Machine-learning estimates, not calculations

ML-predicted DFT-HSE06 gives a F<sub>N</sub>-O<sub>N</sub> pair in h-boron nitride (P6<sub>3</sub>/mmc) a pairing energy for p-type limit, E<sub>F</sub> = E<sub>v</sub> (positive = bound) of -2.1 eV.

surrogate DFT-HSE06 predicts that a Lu<sub>C</sub>-O<sub>C</sub> pair in 4H-silicon carbide (P6<sub>3</sub>mc) (remark: shallow levels aren't counted) has a (0/-) acceptor level above the valence band of 2.44 eV.

ML-estimated DFT-HSE06 predicts that an As<sub>Ga</sub>-Cd<sub>Ga</sub> pair in zinc-blende gallium(III) arsenide (F-43m) has a pairing energy for (As<sub>Ga</sub>–Cd<sub>Ga</sub>)<sup>0</sup> formed from As<sub>Ga</sub><sup>+</sup> + Cd<sub>Ga</sub><sup>-</sup> (positive = bound) of 0.34 eV.

surrogate DFT-HSE06 gives Li on Hf's site next to interstitial Cu in monoclinic HfO2 (P21/c) (remark: shallow levels aren't counted) a (-/2-) double acceptor level above the valence band of 3.4 eV.

surrogate DFT-HSE06 predicts that an In<sub>Al</sub>-O<sub>As</sub> pair in zinc-blende aluminum arsenide (F-43m) has a pairing energy for neutral pair from neutral constituents (positive = bound) of 0.54 eV.

ML-estimated DFT-HSE06 predicts that diffusion of interstitial bromine in zinc-blende ZnS (1- charge state) has a migration barrier of 0.65 eV.

estimated DFT-HSE06 gives C migration by the vacancy mechanism in Si (Fd-3m) (diamond-cubic, on Si's site, paired with a vacancy of Si, charge -2) a migration barrier of 2.51 eV.

ML-estimated DFT-HSE06 gives P on Hf's site next to P on Hf's site in HfZrO4 (Pc) (an ordered alloy) a pairing energy for neutral pair from neutral constituents (positive = bound) of 1.65 eV.

ML-predicted DFT-HSE06 gives a Na<sub>In</sub>-V<sub>O</sub> pair in monoclinic IGZO (P2/m) (an ordered alloy) a pairing energy for neutral pair from neutral constituents (positive = bound) of 5.25 eV.

estimated DFT-HSE06 predicts that an Y<sub>La</sub>-Mn<sub>i</sub> pair in A-lanthanum(III) oxide (remark: shallow levels aren't counted) has a (4+/3+) transition level above the valence band of 1.45 eV.

ML-predicted DFT-HSE06 predicts that a Ni<sub>Mo</sub>-Mo<sub>i</sub> pair in molybdenite (molybdenum(IV) sulfide) (P6<sub>3</sub>/mmc) has a pairing energy for neutral pair from neutral constituents (positive = bound) of 2.86 eV.

ML-DFT-HSE06 predicts that an O<sub>Mg</sub>-Be<sub>i</sub> pair in rock-salt magnesia (remark: shallow levels aren't counted) has a (2-/3-) triple acceptor level above the valence band of 6.34 eV.

estimated DFT-HSE06 predicts that an Al<sub>O</sub>-Co<sub>i</sub> pair in α-aluminium oxide (remark: shallow levels aren't counted) has a (5+/4+) transition level above the valence band of 2.31 eV.

surrogate DFT-HSE06 predicts that a Mg<sub>Ge</sub>-C<sub>i</sub> pair in hexagonal germanium oxide (remark: shallow levels aren't counted) has a (2+/+) double donor level above the valence band of 1.29 eV.

ML-DFT-HSE06 gives an interstitial vanadium atom next to an interstitial vanadium atom in wurtzite gallium(III) nitride (remark: shallow levels aren't counted) a (2+/+) double donor level above the valence band of 2.29 eV.

ML-predicted DFT-r2SCAN gives silicon-vacancy-assisted migration of silicon-site scandium in C54 titanium disilicide a migration barrier of 1.47 eV.